ML-r²SCAN+rVV10 predicts that PbPoS3 (R3c) has a r2SCAN-BTE orientationally averaged lattice thermal conductivity at 300 K in the isotopically pure limit of 1.0 W/m·K.
ML-DFT-HSE06 gives Cs3NaHg2Cl8 (P-3m1) an estimated E_gap of 4.3 eV.
ML-r²SCAN with HSE06's shift gives amorphous Lu60B31S9 oxide (remark: a learned potential made the glass; this method failed a lab check) an estimated Tauc optical gap of 5.8 eV.
ML-DFT-r2SCAN predicts that Sc3CoRu2In3 (P-62m) has a formation enthalpy of -0.4 eV per atom.
ML-r²SCAN+rVV10 predicts that Na2IrH7 (C2/c) has a m_h* of 4 m_e.
ML-DFT-r2SCAN predicts that a (001)-oriented surface of BaZnCd11SnHg3 (Immm) has an E_surf of 0.5 J m⁻².
ML-r²SCAN+rVV10 with HSE06 band edges gives C2/m As2Te3(100) on P-3m1 BaMg2Sb2(0001) a valence band offset of As2Te3 with respect to BaMg2Sb2 of -0.6 eV.
ML-r²SCAN+rVV10 gives I41/amd ThCl4(001) on Pm-3m BaSnO3(100) (remark: this method failed a lab check) a work of interfacial separation of 0.9 J m⁻².
ML-r²SCAN with HSE06 band edges gives the Al_Be defect in ordered BeTe0.5Se0.5 (I-42d) (in the growth that favours it most) (remark: further charges may be stable) a formation energy ΔE_f with the Fermi level at the center of the bandgap of 0.6 eV.
an ML model of a dielectric-dependent hybrid+SOC predicts that SrxPb1−xSnO3 (x = 0.5)/BaSnxGe1−xO3 (x = 0.5), pseudomorphic on Ca0.5Pb0.5Hf0.25Sn0.75O3(001) (remark: this method failed a lab check) has a conduction band offset of BaSn0.5Ge0.5O3 with respect to Sr0.5Pb0.5SnO3 of -2.0 eV.
ML-r²SCAN+rVV10 predicts that monolayer MoTe2 on Nb(110) has an unrelaxed W_sep of 1.5 J m⁻².
ML-r²SCAN+rVV10 gives AgZn2InS4 (I-4) a shear modulus G of 23 GPa.
ML-HSE06+SOC gives In0.4375Ga0.5625As0.3125P0.6875/In0.6875Ga0.3125As0.1875P0.8125, pseudomorphic on InP(001) (remark: this method failed a lab check) a valence band offset of In0.4375Ga0.5625As0.3125P0.6875 with respect to In0.6875Ga0.3125As0.1875P0.8125 of 0.1 eV.
ML-r²SCAN with HSE06's shift gives amorphous Ta0.09Te0.45S0.46 (remark: a learned potential made the glass; this method failed a lab check) an estimated Tauc optical gap of 0.8 eV.
ML-r²SCAN+rVV10 predicts that the (001) surface of Rb2HgTe4 (P21/m) has an ionization energy of 3.8 eV.
ML-r²SCAN+U and HSE06 gives Fe2AsO4 (C2/c) an electronic contribution to the dielectric constant of 4.4.